Estimated by a model fitted to DFT

Crystal  Symmetry  System  Functional  Remark  Transition level for +3/+2 relative to the VBM [eV]
monoclinic HfO2  P21/c  nearest-neighbour configuration of a single Cu interstitial and an interstitial O atom  ML-HSE06  shallow levels aren't counted  0.64